Approximate values from a learned model for possibly hypothetical materials (not calculations).

Crystal	Symmetry	System	Functional	Ionization potential [eV]
Ca2BeZnS4	I-42m	(102) surface	ML-r2SCAN	5.3
orthorhombic BaZn2F6	Ibam	(011) surface	ML-r2SCAN	7.6
C26H40FeN2O2	P-1	(001) surface	ML-r2SCAN+rVV10	3.6
monoclinic CsV3O8 (cesium trivanadate)	P21/m	(111) surface	ML-r2SCAN	7.2
CaO	P63/mmc	(0001) surface	ML-r2SCAN	4.5
CeZr2N4	Cmcm	(130) surface	ML-r2SCAN	3.5
CsTl2F3	Pmc21	(012) surface	ML-r2SCAN+rVV10	5.0
K4Mg4PoBiO12	C2/m	(110) surface	ML-r2SCAN+U+rVV10	4.3
orthorhombic ScGaP2	Pmc21	(110) surface	ML-r2SCAN	5.2
orthorhombic Pt2ZrO6	Pbcn	(310) surface	ML-r2SCAN+U	6.1
orthorhombic AgBeInS3	C2221	(011) surface	ML-r2SCAN+rVV10	6.2
BaCO3	R-3c	(10-14) surface	ML-r2SCAN+rVV10	5.2